| formula | symmetry | system | method | remark | result |
|---|---|---|---|---|---|
| zirconium titanate | Cmmm | (100) slab | ML-DFT-r2SCAN | - | E_surf 0.9 J m⁻² |
| WMo2Se2S4 | P2/c | - | ML-r²SCANh | - | ε(0) 11 |
| amorphous HfO2 with a largely disordered Zr3Pt metal gate, interfacial oxygen 7 nm⁻² | - | - | ML-DFT-r2SCAN | a learned potential made the glass; this method failed a lab check | gate electrode EWF 3.6 eV |
| Fd-3m C(110) on I4122 CdAs2(100) | - | - | ML-r²SCAN+rVV10 with HSE06 band edges | - | valence band offset of C with respect to CdAs2 -0.7 eV |
| CuPd(110) on ZrC(110) (rock salt structure) | - | - | ML-r²SCAN+rVV10 | this method failed a lab check | interface separation energy 3.8 J m⁻² |
| Sc2Pd3Ag3 | P6_3/mmc | - | ML-DFT-r2SCAN | - | estimated bandgap 0.0 eV |
| Sr2GaO3Br | P4/nmm | substitutional tin on the gallium site (Sn_Ga) | ML-DFT-HSE06 | further charges may be stable | charge-state transition level (+1/0) referenced to the VBM 3.5 eV |
| film of PdSi on AlGaAs2(110) | - | - | ML-r²SCAN with HSE06 band edges | this method failed a lab check | Schottky barrier to the conduction band 1.0 eV |
| Pt3Rh | I4/mcm | (100) surface | ML-DFT-r2SCAN | - | work function φ 5.3 eV |
| Sr4YBi2AlO12 | P-1 | - | ML-DFT-r2SCAN | - | shear modulus μ 72 GPa |
| amorphous Mg76Zr13W11 oxide | - | - | ML-r²SCAN with HSE06's shift | a learned potential made the glass; this method failed a lab check | estimated Tauc band gap 4.5 eV |
| Al0.3125Ga0.6875As0.75P0.25/Al0.25Ga0.75P on Si0.75Ge0.25(001) | - | - | ML-HSE06 + SOC | this method failed a lab check | valence band offset of Al0.3125Ga0.6875As0.75P0.25 with respect to Al0.25Ga0.75P 0.4 eV |
| C5H6Br2N2 | P2_1/c | neutral nitrogen vacancy (V_N), N-rich chemical potentials | ML-r²SCAN+rVV10 | - | energy of formation 1.8 eV |
| RbAgO(100)/ε-GaSe(0001) heterojunction | - | - | ML-r²SCAN+rVV10 with HSE06 band edges | - | valence band offset of RbAgO with respect to GaSe 0.7 eV |
| non-crystalline Ge45Ga29As26 | - | - | ML-DFT-r2SCAN | a learned potential made the glass | total dielectric constant (electronic + ionic) 20 |
| a-SiO2/a-HfO2 (oxide layer: 50% Li + 50% Sr) | - | - | ML-DFT-r2SCAN | a learned potential made the glass; this method failed a lab check; the HfO2 is largely crystalline | ΔVth -1.05 V |
| Ca2V8CuO23 | P2_1/c | - | ML-DFT-HSE06 | - | electronic dielectric constant 3.8 |
| Ag3Sb on ZnO(0001) | - | - | ML-DFT-r2SCAN | - | interface energy E_int 0.9 J m⁻² |
| largely disordered TlZn on amorphous ZrO2 with 4.5 O/nm² between them | - | - | ML-DFT-r2SCAN | a learned potential made the glass; this method failed a lab check | gate electrode EWF 4.6 eV |
| Pd5Ga3 | P2_12_12 | - | ML-DFT-r2SCAN | - | unscreened plasma frequency 3.6 eV |
| K3FeCu10S2O6 | P-1 | - | ML-DFT-r2SCAN | - | mh 4 mₑ |
| monolayer Sb2Te3 in contact with Ag(111) | - | - | ML-r²SCAN+rVV10 with HSE06 band edges | this method failed a lab check | Schottky barrier to the conduction band -0.3 eV |
| ZrTiPd2 | P2_1/m | - | ML-DFT-r2SCAN | - | unscreened plasma frequency 2.9 eV |
| CuMg2AlTe4 | P222_1 | temperature: 300 | ML-DFT-r2SCAN | - | mean κ_lat at 300 K with no phonon–isotope scattering (r2SCAN phonon BTE) 5 W/m-K |
| CuNbO3(110) contacted by BaMoO3(100) | - | - | ML-r²SCAN+rVV10 with HSE06 band edges | this method failed a lab check | Schottky barrier to the conduction band 0.4 eV |
| non-crystalline Si0.87Ca0.13O0.84N0.69 | - | - | ML-r²SCAN+rVV10 | a learned potential made the glass | Young's modulus 133 GPa |
| AgScMo2O8 | P-3m1 | - | ML-DFT-r2SCAN | - | CBM effective mass 1.8 mₑ |
| CaLa2O4 | C2/m | (10-1) slab | ML-r²SCAN+U | - | valence band maximum below the vacuum level 4.9 eV |
| Y2Be3Si | Pmc2_1 | - | ML-DFT-r2SCAN | - | B0 82 GPa |
| amorphous HfO2 with a Pt3Mg metal gate | - | - | ML-DFT-r2SCAN | a learned potential made the glass | unrelaxed work of separation 2.4 J m⁻² |
| Mg8IrTc7Bi8 | F-43m | (331) surface | ML-RPBE | - | adsorption energy of CO calculated with the RPBE functional -2.0 eV |
| Tl3Ba2USe6 | Pm-3m | - | ML-r²SCAN+rVV10 | - | mh 0.7 mₑ |